Surrogate-model predictions

Q: What does ML-r²SCAN+rVV10 give for hexagonal Ti2GaC(0001) deposited on hexagonal YSi2(11-20)?
A: The ideal work of separation is 3.25 J/m².

Task: estimate the ML-r²SCAN+rVV10 result for cubic HoTl(110) deposited on rhombohedral ZnSnF6(01-12) (remark: this method failed a lab check: work of separation).
Answer: ideal work of separation 2.77 J/m²

Task: estimate the ML-r²SCAN+rVV10 result for hexagonal ScB2(10-11) deposited on cubic GaSb(110) (remark: this method failed a lab check: work of separation).
Answer: ideal work of separation 1.44 J/m²

Task: estimate the ML-r²SCAN+rVV10 result for rhombohedral CuRhO2(01-12) deposited on β-ThCl4(001).
Answer: ideal work of separation 0.97 J/m²

Task: estimate the ML-r²SCAN+rVV10 result for orthorhombic CaSO4(001) deposited on low-temperature CrI3(0001).
Answer: ideal work of separation 0.21 J/m²

Q: What does ML-r²SCAN+rVV10 give for I4/m Zr5Te4(100) on Fd-3m HfMo2(110)?
A: The ideal work of separation is 2.11 J/m².

Task: estimate the ML-r²SCAN+rVV10 result for the interface between Ti(0001) and MoB(112) (remark: this method has passed no lab check, and failed one on pairs that react).
Answer: ideal work of separation 5.15 J/m²

Task: estimate the ML-r²SCAN+rVV10 result for orthorhombic TiGe2(010) deposited on rhombohedral B13C2(0001).
Answer: ideal work of separation 2.83 J/m²

Task: estimate the ML-r²SCAN+rVV10 result for tetragonal Mo2B(001) deposited on orthorhombic LaLuO3(100) (remark: this method failed a lab check: work of separation).
Answer: ideal work of separation 2.03 J/m²

Task: estimate the ML-r²SCAN+rVV10 result for the interface between Pt3Sn(111) and baddeleyite-structured HfO2(001) (remark: this method failed a lab check: a work of adhesion's change between two substrates).
Answer: ideal work of separation 1.11 J/m²

Task: estimate the ML-r²SCAN+rVV10 result for Pm-3m SmRh(100) on P6/mmm TaB2(10-12).
Answer: ideal work of separation 4.35 J/m²

Task: estimate the ML-r²SCAN+rVV10 result for rhombohedral Sb2Te3(0001) deposited on hexagonal ZnS(0001)A [4H polytype].
Answer: ideal work of separation 0.47 J/m²

Task: estimate the ML-r²SCAN+rVV10 result for hexagonal Zr3Al3C5(0001) deposited on hexagonal InGaO3(10-10) (remark: this method failed a lab check: work of separation).
Answer: ideal work of separation 2.56 J/m²

Q: What does ML-r²SCAN+rVV10 give for P21/c Co2Al9(101) on Cmce CoGe2(110)?
A: The ideal work of separation is 3.49 J/m².

Q: What does ML-r²SCAN+rVV10 give for P63/mcm Y5Si3(0001) on R-3c GaF3(0001) (remark: this method failed a lab check: work of separation)?
A: The ideal work of separation is 3.48 J/m².

Task: estimate the ML-r²SCAN+rVV10 result for spinel ZnRh2O4(110) deposited on cubic CsBr(110).
Answer: ideal work of separation 1.12 J/m²

Task: estimate the ML-r²SCAN+rVV10 result for tetragonal AlInP2(112) [zincblende (110)] deposited on orthorhombic ZrGeTe4(010).
Answer: ideal work of separation 0.37 J/m²

Task: estimate the ML-r²SCAN+rVV10 result for P-3m1 ZrS2(0001) on P21/c LaVO4(010).
Answer: ideal work of separation 0.27 J/m²

Q: What does ML-r²SCAN+rVV10 give for body-centered cubic Mo(111) deposited on L12-ordered CuAu3(100)?
A: The ideal work of separation is 3.84 J/m².

Task: estimate the ML-r²SCAN+rVV10 result for Fe2P-type Pd2Si(10-10) deposited on trigonal HfTe2(0001).
Answer: ideal work of separation 0.91 J/m²

Q: What does ML-r²SCAN+rVV10 give for L12-ordered CuAu3(100) deposited on hexagonal Ru2B3(10-12)?
A: The ideal work of separation is 3.6 J/m².

Q: What does ML-r²SCAN+rVV10 give for cubic MgPd(110) deposited on cubic LuMg(100)?
A: The ideal work of separation is 2.65 J/m².

Task: estimate the ML-r²SCAN+rVV10 result for cubic MgAl2O4(100) deposited on tetragonal ThOSe(001).
Answer: ideal work of separation 1.79 J/m²

Task: estimate the ML-r²SCAN+rVV10 result for rhombohedral CuAlO2(01-12) deposited on cubic PbTiO3(100).
Answer: ideal work of separation 1.05 J/m²